# Output of a DFT surrogate for materials that may not exist (not simulated directly)

[ML-r2SCAN+rVV10] AgCoO2(10-10) on SnO2(110), fit 3 (remark: this method failed a lab check): W_sep = 1.02 J m⁻²
[ML-r2SCAN+rVV10] P21/c La2Si2O7(011) on R-3c NaNO3(10-14), fit 2 (remark: this method failed a lab check): W_sep = 0.67 J m⁻²
[ML-r2SCAN+rVV10] Cu3PSe4(010) on TaIr3(111) (remark: this method failed a lab check): W_sep = 2.42 J m⁻²
[ML-r2SCAN+rVV10] P63/mmc BN(0001) on I4/mmm Pr2O2Te(101) (remark: this method failed a lab check): W_sep = 0.39 J m⁻²
[ML-r2SCAN+rVV10] Ca(100) on GdTaO4(001) (remark: this method failed a lab check): W_sep = 1.21 J m⁻²
[ML-r2SCAN+rVV10] TmMg(110) on WSe2(0001) (remark: this method failed a lab check): W_sep = 0.91 J m⁻²
[ML-r2SCAN+rVV10] K2O(110) on InP(100) (remark: this method failed a lab check): W_sep = 1.20 J m⁻²
[ML-r2SCAN+rVV10] I4/m Nb5Se4(110) on Fm-3m BrH(100) (remark: this method failed a lab check): W_sep = 0.38 J m⁻²